Crystal; Symmetry; Case; Theory; Remark; Result
hexagonal Bi10 O3 Si8; P6/mmm; V_O migration, path: the easiest; ML-r2SCAN on a learned potential's paths; -; diffusion energy barrier 1.70 eV
rhombohedral C12 Ti6 V7; R-3; (0001) surface; an ML model of the study of adsorption in HSE06+D4 (starting from r2SCAN's structures); -; energy change on oxygen adsorption using the HSE06 hybrid functional with Grimme's D4 dispersion -1.69 eV
tetragonal Cr1 Ni14 V1; P4/mmm; -; ML-DFT-r2SCAN; -; Drude plasma frequency 3.22 eV
In0.125Al0.875As/Si on Si(110); -; -; ML-HSE06 + spin-orbit coupling; this method failed a lab check; valence band discontinuity ΔEv (positive if higher in In0.125Al0.875As) 0.11 eV
orthorhombic Al4 Ga1 Sb5; Imm2; -; ML-DFT-HSE06; -; estimated energy band gap 1.55 eV
rhombohedral Bi2 Ca1 Hf1 O6; R3; -; ML-DFT-r2SCAN; -; bulk modulus 69 GPa
rhombohedral Au1 F1 O1; R-3; O vacancy (V_O); ML-DD-RSH-CAM; further charges may be stable; (0/1−) acceptor level above the valence band 4.04 eV
ZrRhAl; P-62m; -; ML-DFT-r2SCAN; -; modulus of elasticity in shear 48.9 GPa
rhombohedral Al1 Cr10 Mn2 Si9; R3m; -; ML-DFT-r2SCAN; -; modulus of elasticity in shear 142 GPa
W5Al6; P63/mcm; (10-12) surface; ML-r2SCAN+rVV10; -; E_surf 2.42 J/m2
triclinic Ge1 Mn1 O3; P-1; V_Mn migration, ion charge: 2, path: the easiest; ML-HSE06 on a learned potential's paths; -; diffusion energy barrier 0.95 eV
amorphous alumina/largely disordered NiZr interface, with 2 O/nm² at the interface; -; -; ML-DFT-r2SCAN; "a learned potential made the glass; this method failed a lab check"; Φm,eff 3.64 eV